Predictions of a model fitted to DFT:

Task: estimate the ML-r²SCAN result for the sodium–tin anti-site defect pair in Na$_2$SnS$_3$ in Cmc2$_1$, no. 36 (charge: 0).
Answer: defect formation energy E$_{form}$ of a closely spaced antisite pair 2.0 eV

Q: What does ML-r²SCAN give for PdZn on InGaP2(110)?
A: The interfacial energy is 0.8 J/m².

Q: What does ML-r²SCAN+rVV10 give for the CuAlS$_2$(110)/ZnO(10$\bar{1}$0) interface (remark: this method failed a lab check)?
A: The work of separation W$_{sep}$ is 1.3 J/m².

Task: estimate the ML-r²SCAN result for ScRuAl(0001) in P$\bar{6}$m2, no. 187.
Answer: surface energy per unit area 1.4 J/m²